{"formula": "Ba3IrO5", "sg": "P4212", "case": "(100) surface", "xc": "ML-DFT (r2SCAN)", "ionization potential [eV]": 2.00}
{"formula": "Ge1 Na2 O3(10-1) surface", "sg": "C2/m", "xc": "ML-DFT (r2SCAN)", "ionization potential [eV]": 5.37}
{"formula": "As3 Na2 Nb1 O14 Sb2(111) surface", "sg": "Pmmm", "xc": "ML-DFT (r2SCAN)", "ionization potential [eV]": 6.12}
{"formula": "F3 K1 Pb1(010) surface", "sg": "Ima2", "xc": "ML-r²SCAN+rVV10", "ionization potential [eV]": 6.09}
{"formula": "Cl1 F2 I1 Pb2(001) surface", "sg": "P4mm", "xc": "ML-r²SCAN+rVV10", "ionization potential [eV]": 6.96}
{"formula": "Eu1 F6 Si1(01-12) surface", "sg": "R-3m", "xc": "ML-DFT (r2SCAN)", "ionization potential [eV]": 3.75}
{"formula": "F6 Mg2 Sr1(131) surface", "sg": "Cmce", "xc": "ML-DFT (r2SCAN)", "ionization potential [eV]": 8.44}
{"formula": "Cs1 F4 Ga2 Li1 S2(021) surface", "sg": "C2/c", "xc": "ML-DFT (r2SCAN)", "ionization potential [eV]": 5.75}